Calculated results with some random noise added

Compound	Space group	Case	Theory	Remark	Result
silicon	-	Bi atom occupying a Si site paired with interstitial Ni	approximate HSE06	-	complex binding energy, Bi_Si(0) + Ni_i(0) → Bi_Si–Ni_i(0) 0.18 eV
cubic Sc2O3	-	Al on the Sc sublattice and N at a site normally held by O side by side	approximate HSE06	-	binding energy (positive if they attract) (Al_Sc(0) + N_O(-1) → Al_Sc–N_O(-1)) -0.25 eV
cubic BN	-	mobile interstitial As in the +5 charge state	approximate HSE06	In r2SCAN a form with the displaced host atom further from the guest, or the host further rearranged, lies up to 1.0 eV below the lowest compact form	long-range migration barrier (in all three dimensions) 7.77 eV
4H-SiC	P63mc	O_C-O_C complex	approximate HSE06	-	binding energy (attraction positive) for O_C(0) + O_C(0) → O_C–O_C(0) 1.55 eV
monoclinic HfO2	P21/c	C on O's site next to Mg on Hf's site	approximate HSE06	-	transition level for 0/-2 relative to the VBM 3.88 eV
θ-Al2O3	-	hafnium in place of one aluminum atom next to a nitrogen atom occupying an oxygen site	approximate HSE06	-	binding energy (positive if they attract) (Hf_Al(0) + N_O(-1) → Hf_Al–N_O(-1)) 0.61 eV
InGaZnO4	P2/m	Sn_In-O_i complex, an ordered alloy	approximate HSE06	-	complex binding energy for total charge +2 -1.01 eV
wurtzite AlN	-	nearest-neighbor pair of Hf in place of one Al atom and substitutional B on the Al sublattice	approximate HSE06	-	energy released by the reaction B_Al(0) + Hf_Al(0) → B_Al–Hf_Al(0) 0.58 eV
BeO	-	Mg in interstitial configuration, q = +2, wurtzite	approximate HSE06	In r2SCAN a form with the displaced host atom further from the guest, or the host further rearranged, lies up to 0.2 eV below the lowest compact form	activation energy for migration (within the (0 0 1) plane) 1.49 eV
Hf0.5Zr0.5O2 in hafnia's polar orthorhombic form, with Hf and Zr in alternate (001) planes	-	F_O-V_Hf complex	approximate HSE06	F_O–v_Hf(+1) can rearrange into a lower defect; the host may rearrange around F_O–v_Hf(+1); the host may rearrange around F_O–v_Hf(0); F_O–v_Hf can rearrange into a lower defect	energy of the +1/0 transition above the valence band top 1.29 eV
GaSb	F-43m	Mn(i)(+2), zinc-blende, unpaired electrons: 5	approximate r2SCAN	-	diffusion barrier (in all three dimensions) 0.25 eV
beta-Ga2O3	-	Si substituting for Ga next to the N-on-O substitution	approximate HSE06	the host may rearrange around N_O–Si_Ga(+6); N_O–Si_Ga(+6) may not be converged; N_O–Si_Ga(+5) is lower with its parts further apart; N_O–Si_Ga(+5) has rearranged away from the named sites; the host may rearrange around N_O–Si_Ga(+5); N_O–Si_Ga(+5) may not be converged	transition level for +6/+5 relative to the VBM 0.6 eV
beta-Si3N4	-	H interstitial as a nearest neighbour of P occupying one Si site	approximate HSE06	-	ε(+2/0) above the valence band maximum 2.16 eV
diamond-cubic Ge	-	Ga_Ge-Sn_Ge complex	approximate HSE06	-	binding energy, neutral complex from neutral partners 0.44 eV
wurtzite GaN	-	nearest-neighbour configuration of Fe at a site normally held by Ga and one Si atom in place of a host Ga atom	approximate HSE06	-	pair binding energy at total charge 0 0.39 eV
SnO2	P42/mnm	Al migration by the interstitial mechanism, rutile, charge +3	approximate HSE06	-	kinetic barrier to long-range diffusion (along [0 0 1]) 0.53 eV